Formula  Symmetry  Theory  Result
trigonal AgCdGaF<sub>6</sub>  P-31c  ML-r²SCAN+U shifted to the HSE06 gap  RI at 589 nm (polarization ⊥ c) 1.53
DyCuAl2  R3m  ML-r2SCAN  lowest bulk plasmon energy 14.3 eV
Li2YAlTe4  I-4  ML-r²SCAN + spin-orbit coupling  conduction-band spin splitting Δ<sub>c</sub> 0.0 meV
rhombohedral TlBrF<sub>2</sub>  R-3m  ML-r2SCAN  energy spacing of the two uppermost valence bands 0.003 eV
Sr6AgZn5  Cmmm  ML-r2SCAN  Im ε<sub>inter</sub> at ħω = 3 eV 4.49
rhombohedral LuFeO<sub>2</sub>  R-3m  ML-r2SCAN  theoretical density 7.83 g/cm³
GeIr6Si4  P-6m2  ML-r2SCAN  ρλ along the worst axis 31.7 ×10⁻¹⁶ Ω m²
BiO<sub>2</sub>(111) on Ge(111)  -  ML-r²SCAN+rVV10  smallest cross-interface atomic separation 1.70 Å